Rough figures, taken from calculations and perturbed at random

| Crystal | Space group | Case | Theory | Remark | Result |
|---|---|---|---|---|---|
| GaN | P63mc | F migration by the interstitial mechanism, wurtzite, charge -1 | approximate HSE06 hybrid DFT | - | migration barrier along [0 0 1] 2.3 eV |
| wurtzite AlN | P63mc | Ge on Al's site next to Zr on Al's site | approximate HSE06 hybrid DFT | - | E$_{b}$ (positive if bound) for (Ge$_\text{Al}$-Zr$_\text{Al}$)$^{-1}$ from Ge$_\text{Al}^{-1}$ + Zr$_\text{Al}^{0}$ 0.87 eV |
| alpha-Al$_{2}$O$_{3}$ | R-3c | F–vacancy defect pair (F$_\text{O}$–V$_\text{O}$) | approximate HSE06 hybrid DFT | - | E$_{b}$ (positive if bound) for (F$_\text{O}$-V$_\text{O}$)$^{-1}$ from F$_\text{O}^{-1}$ + V$_\text{O}^{0}$ 1.5 eV |
| Si | - | C–In defect pair (C$_\text{Si}$–In$_\text{Si}$) | approximate HSE06 hybrid DFT | - | (0/−1) acceptor level below the conduction band 1.4 eV |
| HfZrO4 | Pc | Mg on Hf's site next to a vacancy of O, an ordered alloy | approximate HSE06 hybrid DFT | - | (0/−1) acceptor level below the conduction band 0.82 eV |
| c-In$_{2}$O$_{3}$ | - | Mg atom occupying an In lattice site | approximate HSE06 hybrid DFT | - | (0/−1) acceptor level above the valence band 0.58 eV |
| SiO2 | P3221 | Na migration by the interstitial mechanism, α-quartz, charge +1 | approximate r2SCAN meta-GGA | - | migration barrier along [0 0 1] 0.21 eV |
| InGaZnO4 | P2/m | N on O's site next to a vacancy of O, an ordered alloy | approximate HSE06 hybrid DFT | the host may rearrange around N_O–v_O(+7); N_O–v_O(+7) may not be converged; N_O(+5) may not be converged | E$_{b}$ (positive if bound) for (N$_\text{O}$-V$_\text{O}$)$^{+7}$ from N$_\text{O}^{+5}$ + V$_\text{O}^{+2}$ -2.02 eV |
| BN | F-43m | Be on B's site next to C on N's site | approximate HSE06 hybrid DFT | - | E$_{b}$ (positive if bound) for Fermi energy at the valence band edge 1.39 eV |
| TiSi$_{2}$ | Fddd | vacancy-mediated B diffusion on the Si sublattice, C54 | approximate r2SCAN meta-GGA | - | migration barrier along [1 1 0] 0.81 eV |
| InP | - | Cd–S defect pair (Cd$_\text{In}$–S$_\text{P}$) | approximate HSE06 hybrid DFT | - | E$_{b}$ (positive if bound) for Fermi energy at mid-gap 0.58 eV |
| NiSi$_{2}$ | Fm-3m | vacancy-mediated Ti diffusion on the Ni sublattice, fluorite-type | approximate r2SCAN meta-GGA | In r2SCAN the search met a form with two or more host atoms on other elements' sites, 1.3 eV under the path's top; The r2SCAN search in 96 sites also met a path whose top is at only about 2.2 eV | energy barrier for migration in at least the [1 0 1] direction 2.74 eV |
| BAs | F-43m | vacancy-mediated S diffusion on the As sublattice, zinc-blende, neutral charge state | approximate r2SCAN meta-GGA | In r2SCAN the search met a form with two or more host atoms on other elements' sites, 4.0 eV under the path's top; The program warned of excitonic_instability at the lowest form or on the highest hop, so an electronic state may not be the lowest; At the highest saddle the closed shell isn't the lowest electronic state | migration barrier for 3D diffusion 6.39 eV |
| Ag | - | vacancy-mediated Pd diffusion on the Ag sublattice | approximate r2SCAN meta-GGA | - | migration barrier for 3D diffusion 0.8 eV |
| Cu$_{2}$O | Pn-3m | interstitial P (P$_\text{i}$) diffusion, cuprite, 1+ charge state | approximate HSE06 hybrid DFT | At the highest saddle the closed shell isn't the lowest electronic state | migration barrier for 3D diffusion 1.32 eV |
| β-Ga$_{2}$O$_{3}$ | C2/m | Cl–Ge defect pair (Cl$_\text{O}$–Ge$_\text{Ga}$) | approximate HSE06 hybrid DFT | - | E$_{b}$ (positive if bound) for Fermi energy at mid-gap -0.79 eV |
| Y$_{2}$O$_{3}$ | Ia-3 | interstitial Mn (Mn$_\text{i}$) diffusion, bixbyite, 2+ charge state, unpaired electrons: 5 | approximate r2SCAN meta-GGA | - | migration barrier for 3D diffusion 0.36 eV |
| monoclinic HfO2 | P21/c | Si on Hf's site next to interstitial Cu | approximate HSE06 hybrid DFT | - | (+1/0) donor level above the valence band 4.29 eV |
| monoclinic ZrO2 | P21/c | Sc on Zr's site next to Si on Zr's site | approximate HSE06 hybrid DFT | the host may rearrange around Sc_Zr–Si_Zr(+2); the host may rearrange around Sc_Zr(+1) | E$_{b}$ (positive if bound) for (Sc$_\text{Zr}$-Si$_\text{Zr}$)$^{+2}$ from Sc$_\text{Zr}^{+1}$ + Si$_\text{Zr}^{+1}$ -0.34 eV |
| GaAs | - | Be–O defect pair (Be$_\text{Ga}$–O$_\text{As}$) | approximate HSE06 hybrid DFT | the host may rearrange around Be_Ga–O_As(-2) | (0/−2) transition level below the conduction band -0.21 eV |
| zircon-type ZrSiO$_{4}$ | - | La–Y defect pair (La$_\text{Zr}$–Y$_\text{Zr}$) | approximate HSE06 hybrid DFT | - | (0/−1) acceptor level above the valence band 0.57 eV |
| 4H-SiC | - | O–P defect pair (O$_\text{C}$–P$_\text{C}$) | approximate HSE06 hybrid DFT | - | E$_{b}$ (positive if bound) for Fermi energy at the valence band edge -0.42 eV |
| β-Si$_{3}$N$_{4}$ | - | P–P defect pair (P$_\text{Si}$–P$_\text{Si}$) | approximate HSE06 hybrid DFT | some electrons of P_Si–P_Si(-4) may be the host's own; P_Si–P_Si(-4) may not be converged; P_Si–P_Si(-6) may not be converged; some electrons of P_Si–P_Si(-6) may be the host's own | (−4/−6) transition level above the valence band 5.91 eV |
| Pt | - | vacancy-mediated Zr diffusion on the Pt sublattice | approximate r2SCAN meta-GGA | - | migration barrier for 3D diffusion 1.35 eV |
| CuAu-I ordered InGaAs2 | P-4m2 | S on As's site next to Si on In's site, an ordered alloy | approximate HSE06 hybrid DFT | - | E$_{b}$ (positive if bound) for neutral defects -1.14 eV |
| YF$_{3}$ | Pnma | interstitial Pd (Pd$_\text{i}$) diffusion, orthorhombic, 2+ charge state, unpaired electrons: 2 | approximate HSE06 hybrid DFT | If the spin changes on the way, to 0 unpaired electrons, the barrier in HSE06 could be as low as 1.63 eV | migration barrier along [0 1 0] 2.4 eV |
| SrTiO$_{3}$ | I4/mcm | interstitial Cl (Cl$_\text{i}$) diffusion, tetragonal, 1- charge state | approximate r2SCAN meta-GGA | - | migration barrier for 3D diffusion 2.07 eV |
| 2H-MoS$_{2}$ | - | O–vacancy defect pair (O$_\text{S}$–V$_\text{S}$) | approximate HSE06 hybrid DFT | - | E$_{b}$ (positive if bound) for (O$_\text{S}$-V$_\text{S}$)$^{0}$ from O$_\text{S}^{0}$ + V$_\text{S}^{0}$ -0.07 eV |
| GaSb | F-43m | In migration by the vacancy mechanism, zinc-blende, on Ga's site, paired with a vacancy of Ga, charge -3 | approximate r2SCAN meta-GGA | - | migration barrier for 3D diffusion 1.64 eV |
| GaP | - | N–vacancy defect pair (N$_\text{P}$–V$_\text{Ga}$) | approximate HSE06 hybrid DFT | N_P–v_Ga can rearrange into a lower defect | (0/−1) acceptor level above the valence band 0.19 eV |
| bromellite (BeO) | - | B–vacancy defect pair (B$_\text{Be}$–V$_\text{O}$) | approximate HSE06 hybrid DFT | B_Be–v_O can rearrange into a lower defect | E$_{b}$ (positive if bound) for (B$_\text{Be}$-V$_\text{O}$)$^{+1}$ from B$_\text{Be}^{+1}$ + V$_\text{O}^{0}$ -0.01 eV |
| Ge | - | interstitial W (W$_\text{i}$) diffusion, neutral charge state | approximate r2SCAN meta-GGA | At the highest saddle the closed shell isn't the lowest electronic state; If the spin changes on the way, to 2 unpaired electrons, the barrier in r2SCAN in the smaller cell could be as low as 0.76 eV; If the spin changes on the way, to 4 unpaired electrons, the barrier in r2SCAN in the smaller cell could be as low as 0.84 eV | migration barrier for 3D diffusion 1.1 eV |